Estimates, from a fitted model

ML-estimated E_g [eV]:
Cs1.9Rb0.1GeS3 (#9), 3.14
Yb3CeBe3P6, 0.57
Y1.58In0.42O3, 4.74
ScZnW2N5, 1.43
Mg0.8Sr0.2Br2O6, 5.43
Ni1.46Mg0.54SiO4, 4.49
In0.17Ga0.83N, 2.72
Ca2BeAs2, 1.49
Al0.9In0.1P, 2.46
Ca2MnRe0.97Ru0.03O6, 0.88
BaAl4NiSe8, 2.07
EuOsO4, 1.08
Ag2CdS4Si, 2.72
Hg0.3Ba0.7ZnGeSe4, 2.33
RbMg2InCl2O3, 5.09
Sr3SmRhSe6, 1.31